Estimates from a network trained on simulations for known or invented materials (not calculations):

In₃AgSe₅ [P1] / ML-r²SCAN+rVV10 / estimated bandgap energy: 0.87 eV
SrTl(110) covered by La₂TiO₅(100) / ML-r²SCAN+rVV10 (remark: this method failed a lab check) / W_sep: 1.33 J m⁻²
Sr3TeSe2 [Immm] / ML-r²SCAN+rVV10 / conduction-band effective mass: 0.38 m_0
Y₄Li₂Sr₃Po₈Te₁₄ [P4₂/nnm] / ML-DFT (r2SCAN) / electrical resistivity at 300 K: 32.5 μΩ-cm
β-Al₀.₇₅In₀.₅Ga₀.₇₅O₃/β-AlGaO₃ heterojunction, coherently strained to (010)-oriented β-In₀.₂₅Ga₁.₇₅O₃ / an ML model of a dielectric-dependent hybrid + spin-orbit coupling (remark: this method failed a lab check) / VBM of β-Al₀.₇₅In₀.₅Ga₀.₇₅O₃ relative to β-AlGaO₃: 0.01 eV
Fm-3m NaF(100) on P42/ncm AuBr(001) / ML-r²SCAN+rVV10 with HSE06 band edges / VBM of NaF relative to AuBr: -2.81 eV
amorphous (Y₂O₃)₀.₇(Al₂O₃)₀.₂₆(Na₂O)₀.₀₄ / ML-r²SCAN+rVV10 (remark: a learned potential made the glass) / per-atom formation energy: -3.64 eV/atom
CsAuI₄O₁₂ [C2] / ML-DFT (r2SCAN) / high-frequency dielectric constant ε_∞: 3.82
ZrSc₂CsPTe₃ (0001) surface [R3m] / ML-DFT (r2SCAN) / surface formation energy: 0.34 J m⁻²
LiCaO [P4/nmm], (001) surface / ML-DFT (r2SCAN) / WF: 2.77 eV
Sr4AlSbO8 [Cmmm], (010) surface / ML-DFT (r2SCAN) / ionisation energy: 3.82 eV
ScAlIn₁₄O₂₄ [P1] / ML-DFT (r2SCAN) / formation energy from the elements: -2.04 eV/atom
amorphous Si₆₁B₁₆C₁₂N₁₁ (at.%, 2.537 g/cc) / ML-r²SCAN+rVV10 (remark: a learned potential made the glass) / Young's modulus E: 163 GPa
amorphous In₂O₃–Ga₂O₃ (94 mol% In₂O₃, 6 mol% Ga₂O₃) / ML-r²SCAN+rVV10 (remark: a learned potential made the glass) / per-atom formation energy: -1.79 eV/atom
amorphous (Sc₂O₃)₀.₄₈(SiO₂)₀.₄(Al₂O₃)₀.₁₂ / ML-DFT (r2SCAN) (remark: a learned potential made the glass) / estimated E_g (with band tails): 4.23 eV
SnBeNa₂Se₄ [I4̄], aluminum on the tin site, under the most favorable growth conditions for the defect / ML-r²SCAN+rVV10 with HSE06 band edges (remark: further charges may be stable) / formation energy with the Fermi level at midgap: 0.13 eV